Estimates for ideal, clean interfaces

rhombohedral Sb2Te3 (0001)/hexagonal ZnS (0001)A
functional: ML-estimated r2SCAN+rVV10
work of separation: 0.4 J/m²